Output of a DFT surrogate for real and hypothetical materials (not simulated directly)

Pt and Si on each other's sites in Ca2Pt3Si2 [Pbam] (charge: 0) was studied in ML-r²SCAN, where its energy to exchange two nearby atoms equals 2.01 eV.
Within ML-r²SCAN, O and Ge on each other's sites in AgInGe2O6 [C2/c, #15] (charge: 0) is found to have an energy to exchange two nearby atoms of 7.82 eV.
Within ML-r²SCAN, B and Ni on each other's sites in FeNi3B9 [Pbam, #55] (charge: 0) is found to have an energy to exchange two nearby atoms of 2.21 eV.
Ca and Sn on each other's sites in Ca3Sn2O7 [Cmcm] (charge: 0) was studied in ML-r²SCAN, where its energy to exchange two nearby atoms equals 2.27 eV.
Ba and Ti on each other's sites in ordered Ba1.8Ca1.2TiO5 [P4/nmm, #129] (charge: 0) was studied in ML-r²SCAN, where its energy to exchange two nearby atoms equals 4.34 eV.
Ag and Ga on each other's sites in AgGaW2O8 [P2/c, #13] (charge: 0) was studied in ML-r²SCAN, where its energy to exchange two nearby atoms equals 1.66 eV.
Cu and Ga on each other's sites in CuGaS2 [I-42d] (charge: 0) was studied in ML-r²SCAN, where its energy to exchange two nearby atoms equals 1.23 eV.
Sr and Cu on each other's sites in SrCu4P2 [P42/mnm, #136] (charge: 0) was studied in ML-r²SCAN, where its energy to exchange two nearby atoms equals 4.44 eV.